Throughout this document, values are a machine-learned model's estimates of what the named functional would produce, not calculations or measurements. Some random noise has been added.

If you need the work of separation after relaxation for Bi(0001)/TiSi2(010) (C49 type) with Cl at a dose of 1.2e15 cm^-2 between film and substrate (remark: not checked against measurements), surrogate r2SCAN gives 0.18 J m⁻².
The surrogate HSE06 data give the binding energy Eb (neutral defects, positive = bound) for Be on the Ge site adjacent to Re on the Ge site (Be_Ge–Re_Ge) in zinc-blende SiGe (F-43m, cubic, an ordered alloy) as 0.16 eV.
For As on O's site next to Br on O's site in alpha-SnO (P4/nmm), we find the surrogate HSE06 binding energy (positive if they attract) (between neutral defects) to be about 0.6 eV.
Going by surrogate r2SCAN, the interfacial work of separation for a film of Cu(111) on TaN(11-20) (ε-TaN type) with 2.6e14 B atoms per square centimetre at the interface (remark: not checked against measurements) should be about 2.0 J m⁻².
[surrogate r2SCAN] The work of separation after relaxation for the TiN(001)-on-Si-ended A15-structured V3Si(111) interface carrying 7.9 atoms/nm² of Mn (remark: not checked against measurements) is about 2.4 J m⁻².
The surrogate r²SCAN+rVV10 data give the work of adhesion (energy per area to part the interface into relaxed surfaces, leaving the impurity where the energy is lower) for Cu(111) on lithium niobate-structured LiNbO3(11-20) with Si at an areal density of 6.1 nm^-2 trapped beneath the film (remark: this method failed a lab check: a work of adhesion's change between two substrates) as 1.0 J m⁻².
Surrogate HSE06 binding energy (positive if they attract) (between neutral defects) for Agᵢ-Alᵢ in theta-aluminum(III) oxide: -0.8 eV.
Note that the surrogate r2SCAN relaxed separation work for CuAu(101) bonded to anti-CdI2-structured Nb2C(01-11) with Cl at 5.6 atoms per nm² in between (remark: not checked against measurements) is about 0.0 J m⁻².
